Machine-learning estimates, not calculations

monoclinic hafnium dioxide, Ca–P complex (Ca$_\text{Hf}$–P$_\text{Hf}$) by ML-DFT-HSE06 → pair binding energy (E$_{F}$ at midgap, positive = bound) 1.05 eV
monoclinic zirconium oxide in P2$_{1}$/c, Sc–Se complex (Sc$_\text{Zr}$–Se$_\text{O}$) by ML-predicted DFT-HSE06 → pair binding energy (Sc$_\text{Zr}$[-] + Se$_\text{O}$[0] ⇌ (Sc$_\text{Zr}$-Se$_\text{O}$)[-], positive = bound) 0.25 eV
antiferrodistortive strontium titanium oxide, La–P complex (La$_\text{Sr}$–P$_\text{Sr}$) by ML-estimated DFT-HSE06 → pair binding energy (La$_\text{Sr}$[+] + P$_\text{Sr}$[-] ⇌ (La$_\text{Sr}$-P$_\text{Sr}$)[0], positive = bound) 0.08 eV
α-Al2O3 in R-3c, As on Al's site next to Ti on Al's site by ML-estimated DFT-HSE06 → pair binding energy (As$_\text{Al}$[0] + Ti$_\text{Al}$[+] ⇌ (As$_\text{Al}$-Ti$_\text{Al}$)[+], positive = bound) 0.42 eV